Estimates from a network trained on simulations (not simulated directly)

[ML-r2SCAN with HSE06 band edges] AlLiNa2P2 [Cmce, orthorhombic], Si_Al, at the defect's most favorable μ limit (remark: further charges may be stable): defect formation enthalpy with the Fermi energy at midgap = 0.48 eV
[ML-r2SCAN with HSE06 band edges] MgRb2Br4 [Cmmm, orthorhombic], Se_Br, at the defect's most favorable μ limit (remark: further charges may be stable): defect formation enthalpy with the Fermi energy at midgap = 0.91 eV
[ML-r2SCAN+rVV10 with HSE06 band edges] InSb2Te4Cl [C2/m, monoclinic], Cl_Te, at the defect's most favorable μ limit (remark: further charges may be stable): defect formation enthalpy with the Fermi energy at midgap = 0.17 eV
[an ML model of the study of a defect (r2SCAN, against HSE06's band edges)] GaZnPS [R3m, rhombohedral], O_P (remark: further charges may be stable): E_f(defect) at E_F = (E_V + E_C)/2 for the most favorable chemical potentials = 2.04 eV
[ML-r2SCAN with HSE06 band edges] Y3ONS2 [C2/m], Zr on Y's site, in the growth that favours it most (remark: further charges may be stable): defect formation enthalpy with the Fermi energy at midgap = -0.21 eV
[ML-r2SCAN with HSE06 band edges] NiIn2Hf3Li2S10 [Cmmm, orthorhombic], Mg_Li, at the defect's most favorable μ limit (remark: further charges may be stable): defect formation enthalpy with the Fermi energy at midgap = -0.01 eV
[ML-r2SCAN with HSE06 band edges] Zn2CaO3 [Imm2, orthorhombic], O_i, at the defect's most favorable μ limit (remark: further charges may be stable): defect formation enthalpy with the Fermi energy at midgap = 1.92 eV
[ML-r2SCAN+rVV10 with HSE06 band edges] ordered ZrSe0.5S1.5 [C2/m, monoclinic], N_Se, at the defect's most favorable μ limit (remark: further charges may be stable): defect formation enthalpy with the Fermi energy at midgap = 1.18 eV
[an ML model of the study of a defect (r2SCAN, against HSE06's band edges)] Li4TaNb3O12 [R3], Ti on Nb's site (remark: further charges may be stable): E_f(defect) at E_F = (E_V + E_C)/2 for the most favorable chemical potentials = -0.10 eV
[ML-r2SCAN with HSE06 band edges] C16H17NO2 [Imm2, orthorhombic], O_i, at the defect's most favorable μ limit (remark: further charges may be stable): defect formation enthalpy with the Fermi energy at midgap = 1.82 eV
[an ML model of the study of a defect (r2SCAN+rVV10, against HSE06's band edges)] Be2C [Fm-3m], B on C's site (remark: further charges may be stable): E_f(defect) at E_F = (E_V + E_C)/2 for the most favorable chemical potentials = 0.64 eV
[ML-r2SCAN with HSE06 band edges] CdP2 [I4122, tetragonal], N_P, at the defect's most favorable μ limit (remark: further charges may be stable): defect formation enthalpy with the Fermi energy at midgap = 1.86 eV